Machine-learning estimates, not calculations

Q: What does ML-predicted hybrid DFT (HSE06) give for a substitutional Mn impurity at the Ga site paired with a substitutional Nb impurity at the Ga site (Mn_Ga–Nb_Ga) in GaN?
A: The complex binding energy (positive means attraction) for Mn_Ga^- + Nb_Ga^2+ → (Mn_Ga–Nb_Ga)^+ is 1.23 eV.

Q: What does estimated hybrid DFT (HSE06) give for a substitutional Ga impurity at the Al site paired with a substitutional N impurity at the O site (Ga_Al–N_O) in theta-Al2O3?
A: The complex binding energy (positive means attraction) for n-type limit, EF = Ec is 0.17 eV.

Task: estimate the surrogate hybrid DFT (HSE06) result for O on Zr's site next to interstitial Fe in HfZrO4 (Pc) (an ordered alloy).
Answer: complex binding energy (positive means attraction) for neutral pair from neutral constituents 2.72 eV

Task: estimate the estimated hybrid DFT (HSE06) result for substitutional Mg paired with substitutional Te (Mg_C–Te_C) in cubic diamond (C) (remark: shallow levels aren't counted).
Answer: (−/2−) level relative to the valence band maximum 5.23 eV